{"compound": "HoRh (100) contact to InGaN2 (010) [wurtzite (10-10)]", "method": "ML-r2SCAN+rVV10 with HSE06 band edges", "remark": "this method failed a lab check; 4f levels left out", "electron injection barrier [eV]": 0.03}
{"compound": "tantalum carbide (100) contact to lead fluoride (110), fit 4", "method": "ML-r2SCAN+rVV10 with HSE06 band edges", "remark": "this method failed a lab check", "electron injection barrier [eV]": 1.18}
{"compound": "P21/m MoTe2(001) on I4/mmm Ba2SnO4(001)", "method": "ML-r2SCAN+rVV10 with HSE06 band edges", "remark": "this method failed a lab check", "electron injection barrier [eV]": 3.39}
{"compound": "P63/mmc AuSn(0001) on R-3 Zn2SiO4(12-3-1), fit 2", "method": "ML-r2SCAN+rVV10 with HSE06 band edges", "remark": "this method failed a lab check", "electron injection barrier [eV]": 1.65}